Values estimated by a neural network (not calculations)

crystal & space group & case & theory & remark & result \\
\hline
orthorhombic Mo2NdO8Rb & Pbcn, no. 60 & magnesium atom occupying a neodymium lattice site & ML-r2SCAN with HSE06 band edges & further charges may be stable; 4f levels left out & (0/−) level relative to the valence band maximum 1.64 eV \\
monoclinic Ag2O3S & P21/c, no. 14 & copper atom occupying a silver lattice site & ML-r2SCAN with HSE06 band edges & further charges may be stable & (+/0) level relative to the valence band maximum 0.93 eV \\